# A fitted model's guesses for known or invented materials (not simulated directly)

Task: estimate the ML-r²SCAN with HSE06 band edges result for BaGe6 on top of Si (110) (remark: this method failed a lab check).
Answer: electron barrier 0.68 eV

Task: estimate the ML-r²SCAN with HSE06 band edges result for NbS on top of 3C-SiC (110) (remark: this method failed a lab check).
Answer: electron barrier 0.27 eV

Task: estimate the ML-r²SCAN with HSE06 band edges result for ZrAg on top of AlN (10-10) (remark: this method failed a lab check).
Answer: electron barrier 2.41 eV

Task: estimate the ML-r²SCAN with HSE06 band edges result for TiIr on top of 6H-SiC (000-1) (remark: this method failed a lab check).
Answer: electron barrier 0.96 eV